# Approximate values from a learned model for real and hypothetical materials (not first-principles results)

With ML-r2SCAN with hybrid band edges, we obtain for the a-Ba₀.₉Si₀.₁O₁.₁/SiGe₃ interface (remark: a learned potential made the glass; this method failed a lab check) an electron tunneling barrier of 1.58 eV. With ML-r2SCAN with hybrid band edges, we obtain for the a-La₀.₅Sn₀.₅O₁.₀₇N₀.₄₆/single-layer MoSe₂ interface (remark: a learned potential made the glass; this method failed a lab check) an electron tunneling barrier of 1.12 eV. With ML-r2SCAN with hybrid band edges, we obtain for the a-Ho₂Zn₂O₅/Si interface (remark: a learned potential made the glass; this method failed a lab check; 4f levels left out) an electron tunneling barrier of 0.47 eV. Calculations on the a-Hf₀.₈Mg₀.₂O₁.₈/GaN interface with ML-r2SCAN with hybrid band edges (remark: a learned potential made the glass; this method failed a lab check) yield an electron tunneling barrier of 1.91 eV. With ML-r2SCAN with hybrid band edges, we obtain for amorphous Zn0.7Si0.3O1.3 on In2AsP (remark: a learned potential made the glass; this method failed a lab check) an electron tunneling barrier of 1.72 eV. With ML-r2SCAN with hybrid band edges, we obtain for amorphous Hf0.9P0.1O2.05 on monolayer MoTe2 (remark: a learned potential made the glass; this method failed a lab check) an electron tunneling barrier of 1.77 eV. With ML-r2SCAN with hybrid band edges, we obtain for the a-ZrZnO₃/4H-SiC interface (remark: a learned potential made the glass; this method failed a lab check) an electron tunneling barrier of -0.15 eV. With ML-r2SCAN with hybrid band edges, we obtain for the a-Nb₂Zr₂O₉/Si₃Ge interface (remark: a learned potential made the glass; this method failed a lab check) an electron tunneling barrier of 0.61 eV. Calculations on the a-Lu₀.₇Si₀.₃O₁.₆₅/GaN interface with ML-r2SCAN with hybrid band edges (remark: a learned potential made the glass; this method failed a lab check) yield an electron tunneling barrier of 2.25 eV. Calculations on amorphous BAlO3 on InP with ML-r2SCAN with hybrid band edges (remark: a learned potential made the glass; this method failed a lab check) yield an electron tunneling barrier of 4.06 eV. Calculations on the a-Sn₀.₆Si₀.₄O₂/GaP interface with ML-r2SCAN with hybrid band edges (remark: a learned potential made the glass; this method failed a lab check) yield an electron tunneling barrier of -0.52 eV. Calculations on amorphous Zr0.6Hf0.4O1.22N0.52 on monolayer MoSe2 with ML-r2SCAN with hybrid band edges (remark: a learned potential made the glass; this method failed a lab check) yield an electron tunneling barrier of 1.23 eV. Calculations on the a-Hf₀.₉La₀.₁O₁.₉₅/InP interface with ML-r2SCAN with hybrid band edges (remark: a learned potential made the glass; this method failed a lab check) yield an electron tunneling barrier of 2.65 eV. With ML-r2SCAN with hybrid band edges, we obtain for the a-Si₀.₈In₀.₂O₁.₉/single-layer MoSe₂ interface (remark: a learned potential made the glass; this method failed a lab check) an electron tunneling barrier of 0.97 eV. With ML-r2SCAN with hybrid band edges, we obtain for the a-Hf₀.₆Zr₀.₄O₂/SiGe interface (remark: a learned potential made the glass; this method failed a lab check) an electron tunneling barrier of 1.78 eV. Calculations on the a-Sc₀.₉Hf₀.₁O₁.₅₅/InGaAs₂ interface with ML-r2SCAN with hybrid band edges (remark: a learned potential made the glass; this method failed a lab check) yield an electron tunneling barrier of 2.78 eV.